Within ML-DFT (r2SCAN), MgTaPd₄Pt₈ (R3̄m, no. 166) is found to have a visible transmittance T_vis at a film thickness of 10 nm of 18.0 %.
Rh₄GaAl₃ (R3, no. 146) was studied in ML-DFT (r2SCAN), where its visible transmittance T_vis at a film thickness of 10 nm equals 28.0 %.
Y16Rh15As (Fm-3m) was studied in ML-DFT (r2SCAN), where its visible transmittance T_vis at a film thickness of 10 nm equals 44.6 %.
Within ML-DFT (r2SCAN), Hf4Se (I-42d) is found to have a visible transmittance T_vis at a film thickness of 10 nm of 20.3 %.
Within ML-DFT (r2SCAN), Sc₄Rh₂GeSn (R3̄m, no. 166) is found to have a visible transmittance T_vis at a film thickness of 10 nm of 39.3 %.
Ca₅Sc₄ (I4/mmm, no. 139) was studied in ML-DFT (r2SCAN), where its visible transmittance T_vis at a film thickness of 10 nm equals 46.7 %.
Al₄AgSiN (P6̄2m, no. 189) was studied in ML-DFT (r2SCAN), where its visible transmittance T_vis at a film thickness of 10 nm equals 12.4 %.
Within ML-DFT (r2SCAN), Ni₃OsPt₄Rh₂₄ (R3̄m, no. 166) is found to have a visible transmittance T_vis at a film thickness of 10 nm of 11.6 %.
Within ML-DFT (r2SCAN), ScRu₆Al₅ (Immm, no. 71) is found to have a visible transmittance T_vis at a film thickness of 10 nm of 53.3 %.
Ni₂Ti₂Si (Cmmm, no. 65) was studied in ML-DFT (r2SCAN), where its visible transmittance T_vis at a film thickness of 10 nm equals 20.4 %.
Within ML-DFT (r2SCAN), Ca₅IrMg₄ (P4/mmm, no. 123) is found to have a visible transmittance T_vis at a film thickness of 10 nm of 44.7 %.
Within ML-DFT (r2SCAN), Au₄BiNi₃ (Pm3̄m, no. 221) is found to have a visible transmittance T_vis at a film thickness of 10 nm of 21.6 %.
Within ML-DFT (r2SCAN), YMoGaAl₃ (R3, no. 146) is found to have a visible transmittance T_vis at a film thickness of 10 nm of 22.1 %.
Within ML-r2SCAN+rVV10, Ba₃Ag₂Ni₂ (Immm, no. 71) is found to have a visible transmittance T_vis at a film thickness of 10 nm of 33.8 %.
Y₆Zr₂₁C₂₆ (Fm3̄m, no. 225) was studied in ML-DFT (r2SCAN), where its visible transmittance T_vis at a film thickness of 10 nm equals 36.3 %.
Within ML-DFT (r2SCAN), MgPtAuAl2 (P4/nmm) is found to have a visible transmittance T_vis at a film thickness of 10 nm of 27.1 %.
La₆Li₅In (Immm, no. 71) was studied in ML-DFT (r2SCAN), where its visible transmittance T_vis at a film thickness of 10 nm equals 29.5 %.
Within ML-DFT (r2SCAN), Pt₂Si (diplatinum silicide) (P6₃/mmc, no. 194) is found to have a visible transmittance T_vis at a film thickness of 10 nm of 24.5 %.
Within ML-DFT (r2SCAN), Y₂ScAgO (P4/mmm, no. 123) is found to have a visible transmittance T_vis at a film thickness of 10 nm of 30.6 %.
CaCuZn (Pmma, no. 51) was studied in ML-DFT (r2SCAN), where its visible transmittance T_vis at a film thickness of 10 nm equals 35.3 %.
Within ML-DFT (r2SCAN), Mg3Cu4Ga7 (C2/m) is found to have a visible transmittance T_vis at a film thickness of 10 nm of 13.6 %.
Ba2InGa4Ge3 (P3c1) was studied in ML-DFT (r2SCAN), where its visible transmittance T_vis at a film thickness of 10 nm equals 17.8 %.
Within ML-DFT (r2SCAN), Cu15GaAl4 (P4/mmm) is found to have a visible transmittance T_vis at a film thickness of 10 nm of 49.8 %.
HfCuSb₂ (P3̄m1, no. 164) was studied in ML-DFT (r2SCAN), where its visible transmittance T_vis at a film thickness of 10 nm equals 28.4 %.